Surrogate-model predictions

## w-AlN, (As_N–H_i) defect complex
ML-estimated HSE06 hybrid DFT results
remark: shallow levels aren't counted
transition level above valence band (+2/+1): 0.51 eV